Surrogate-model predictions

{"compound": "In2O3", "space_group": "Ia-3", "system": "P_O-V_O pair [+1], bixbyite", "method": "ML-predicted r2SCAN", "migration barrier [eV]": 2.26}
{"compound": "ZrSiO4", "system": "S_O with a neighbouring V_O, q = +2, zircon-type", "method": "ML-r2SCAN", "migration barrier [eV]": 2.45}